Estimated by a model fitted to DFT

ML-estimated r2SCAN+rVV10 predicts that P6/mmm YCo5(10-10) on R-3c Ni3C(11-23) has a work of separation per unit area of 4.11 J m-2.

ML-estimated r2SCAN+rVV10 predicts that tetragonal Y$_2$BiO$_2$(001) grown on rock-salt InTe(100) has a work of separation per unit area of 1.96 J m-2.

ML-estimated r2SCAN+rVV10 gives hexagonal TaSi$_2$(10$\bar{1}$1) grown on TiSi2-type RuAl$_2$(101) (remark: this method failed a lab check: work of separation) a work of separation per unit area of 3.34 J m-2.

ML-estimated r2SCAN+rVV10 gives Pa-3 PdAs2(100) on Im-3m Fe(100) a work of separation per unit area of 2.76 J m-2.

ML-estimated r2SCAN+rVV10 gives cubic V$_3$Sb(110) grown on body-centered tetragonal In(110) a work of separation per unit area of 3.18 J m-2.

ML-estimated r2SCAN+rVV10 gives CsCl-type NdCd(111) grown on trigonal Ac$_2$O$_3$(0001) (remark: this method failed a lab check: work of separation) a work of separation per unit area of 1.32 J m-2.

ML-estimated r2SCAN+rVV10 predicts that δ-ZnCl$_2$(110) grown on trigonal CuScS$_2$(11$\bar{2}$0) has a work of separation per unit area of 0.57 J m-2.

ML-estimated r2SCAN+rVV10 gives orthorhombic CsPbBr$_3$(010) grown on monoclinic LaTaO$_4$(001) a work of separation per unit area of 0.69 J m-2.

ML-estimated r2SCAN+rVV10 predicts that a Pd(001) coating on GeO$_2$(101) (rutile type) (remark: this method failed a lab check: a work of adhesion's change between two substrates) has an interface separation energy of 1.56 J m-2.

ML-estimated r2SCAN+rVV10 predicts that tetragonal NbPd$_3$(101) grown on tetragonal LaCuOSe(100) (remark: this method failed a lab check: work of separation) has a work of separation per unit area of 2.79 J m-2.

ML-estimated r2SCAN+rVV10 gives delafossite PtCoO$_2$(0001) grown on hexagonal Mg(10$\bar{1}$0) a work of separation per unit area of 4.5 J m-2.

ML-estimated r2SCAN+rVV10 predicts that a Ce(001) coating on lithiophosphate-structured Li$_3$PO$_4$(010) (remark: this method failed a lab check: a work of adhesion's change between two substrates) has an interface separation energy of 0.71 J m-2.

ML-estimated r2SCAN+rVV10 predicts that Fm-3m CaS(100) on R-3m NaInSe2(10-14) has a work of separation per unit area of 0.93 J m-2.

ML-estimated r2SCAN+rVV10 predicts that fcc Th(110) grown on cubic VH$_2$(111) has a work of separation per unit area of 2.02 J m-2.

ML-estimated r2SCAN+rVV10 predicts that Cmcm LaRh(010) on P63/mmc TaS2(0001) has a work of separation per unit area of 1.94 J m-2.

ML-estimated r2SCAN+rVV10 gives cubic TiW(110) [bcc (110)] grown on tetragonal W$_5$Si$_3$(100) a work of separation per unit area of 3.42 J m-2.

ML-estimated r2SCAN+rVV10 gives cubic ZrRu(110) grown on rhombohedral KLaTe$_2$(10$\bar{1}$1) (remark: this method failed a lab check: work of separation) a work of separation per unit area of 1.18 J m-2.

ML-estimated r2SCAN+rVV10 predicts that tetragonal NbP(101) grown on cubic RbCaF$_3$(100) (remark: this method failed a lab check: work of separation) has a work of separation per unit area of 0.84 J m-2.

ML-estimated r2SCAN+rVV10 gives α2-Ti$_3$Al(0001) grown on tetragonal Ta$_5$Si$_3$(110) a work of separation per unit area of 4.38 J m-2.

ML-estimated r2SCAN+rVV10 predicts that trigonal TiS$_2$(0001) grown on tetragonal MgF$_2$(100) has a work of separation per unit area of 0.23 J m-2.

ML-estimated r2SCAN+rVV10 predicts that rhombohedral KLaS$_2$(10$\bar{1}$4) grown on tetragonal Pr$_2$O$_2$Te(103) has a work of separation per unit area of 0.87 J m-2.

ML-estimated r2SCAN+rVV10 predicts that an Al(111) coating on Zr-terminated orthorhombic perovskite-structured SrZrO$_3$(010) (remark: this method failed a lab check: a work of adhesion's change between two substrates) has an interface separation energy of 1.16 J m-2.

ML-estimated r2SCAN+rVV10 predicts that B2 PrMg(100) grown on delafossite PtCoO$_2$(01$\bar{1}$2) has a work of separation per unit area of 3.57 J m-2.

ML-estimated r2SCAN+rVV10 gives CsCl-type HoHg(100) grown on orthorhombic ZnSiN$_2$(100) (remark: this method failed a lab check: work of separation) a work of separation per unit area of 2.92 J m-2.